A machine-learned model estimated all of the following values to approximate the stated functional; they are not calculations or measurements. Some random noise has been added.

The ML-predicted r2SCAN number for the relaxed film-substrate work of separation of Al(111) deposited over 7.1 Cr atoms per square nanometre on SrF2(110) (fluorite structure) (remark: not checked against measurements) is 0.4 J/m².
For a layer of Mo(110) on a substrate of TaN-ended ε-Fe2N-type Ta2N(10-11) with 0.45 ML of Cl sandwiched between them (remark: not checked against measurements), we find the ML-predicted r2SCAN separation energy per unit area (after relaxation, impurity kept on the side that minimizes the energy) to be 0.41 J/m².
The work of separation (relaxed separated slabs minus the joined interface, per unit area, with the impurity on its preferred side) for the Nb(110)/Si-ended X1 oxyorthosilicate-type La2SiO5(010) interface after the addition of 12.9 atoms/nm² of P (remark: this method failed a lab check: a work of adhesion's change between two substrates), according to ML-predicted r2SCAN+rVV10, is 0.7 J/m2.
We consider Au(001) in contact with rutile-type SnO2(100) across an interface containing C at a coverage of 0.18 ML (remark: not checked against measurements), for which the ML-predicted r2SCAN relaxed work of separation (impurity left on the energetically preferred surface) is about 0.12 J/m².
We report the ML-predicted r2SCAN+rVV10 relaxed adhesion energy (work per area to split the interface, minimized over which surface keeps the impurity) for the Pd(111)/polar orthorhombic hafnia-type HfO2(210) interface after the addition of S at an areal density of 14.0 nm^-2 (remark: this method failed a lab check: a work of adhesion's change between two substrates) as 0.8 J/m2.
The ML-predicted r2SCAN data give the relaxed separation work for an interface holding Mn at 6.6 atoms per nm² between Pt(001) and BiOCl(001) (matlockite structure) (remark: not checked against measurements) as 0.73 J/m2.
We report the ML-predicted r2SCAN relaxed film-substrate work of separation for W(110)/X1 oxyorthosilicate-type La2SiO5(-101) with 9.7 F atoms per square nanometre between film and substrate (remark: not checked against measurements) as 0.7 J/m2.
For a film of Y(0001) on Ta-ended Ta2B(001) (CuAl2 structure) with 3.7 atoms of S per square nanometre at the interface (remark: this method has passed no lab check, and failed one on pairs that react), ML-predicted r2SCAN+rVV10 gives the relaxed separation work as about 2.5 J/m².
The relaxed separation energy per unit area that ML-predicted r2SCAN+rVV10 assigns to Ag(001) bonded to IrO2(100) (rutile structure) with 4.7 C atoms per square nanometre in between (remark: this method has passed no lab check, and failed one on pairs that react) is 0.56 J/m².
The relaxed work of separation (impurity left on the energetically preferred surface) that ML-predicted r2SCAN+rVV10 assigns to the Zn(0001)/HfSi(111) (FeB structure) junction incorporating 4.1e14 S atoms per square centimetre (remark: this method has passed no lab check, and failed one on pairs that react) is 1.01 J/m2.
Applied to the interface between NiAl(110) and α-MoB-type WB(110) containing 5.4e14 atoms/cm² of N (remark: this method has passed no lab check, and failed one on pairs that react), ML-predicted r2SCAN+rVV10 gives the separation energy per unit area (after relaxation, impurity kept on the side that minimizes the energy) as about 2.3 J/m².
Within ML-predicted r2SCAN, the relaxed work of separation (impurity left on the energetically preferred surface) for the Zr(0001)-on-bixbyite-type Sc2O3(110) interface carrying 8.1 atoms/nm² of Si (remark: not checked against measurements) comes to 1.3 J/m2.
The value we adopt for the ML-predicted r2SCAN relaxed film-substrate work of separation of a film of Rh(001) on MgGa2O4(001) (spinel structure) with Cl at an areal density of 2.9 nm^-2 at the interface (remark: not checked against measurements) is about 0.2 J/m².
In this work, the relaxed separation work (lower of the values for leaving the impurity on the film or on the substrate) for the Co(0001)/Al-ended γ-LiAlO2-type LiAlO2(101) boundary decorated with H at 10.8 atoms per nm² (remark: not checked against measurements) at the ML-predicted r2SCAN level is about 0.85 J/m².
For the relaxed adhesion energy (work per area to split the interface, minimized over which surface keeps the impurity) for Cu(111) deposited over 0.50 ML of N on La2SiO5(100) (X1 oxyorthosilicate structure) (remark: this method failed a lab check: a work of adhesion's change between two substrates), the ML-predicted r2SCAN+rVV10 value is about 0.4 J/m².
In this work, the work of adhesion (energy per area to part the interface into relaxed surfaces, leaving the impurity where the energy is lower) for TiC(001) (rock salt structure) coated with CoAl(110), with H at 1.8 atoms per nm² at the boundary (remark: this method has passed no lab check, and failed one on pairs that react) at the ML-predicted r2SCAN+rVV10 level is about 2.7 J/m2.
The ML-predicted r2SCAN number for the relaxed work of separation of the Pt(111)/CeO2(111) (fluorite structure) interface after the addition of 5.6e14 atoms/cm² of H (remark: not checked against measurements) is 0.6 J/m2.
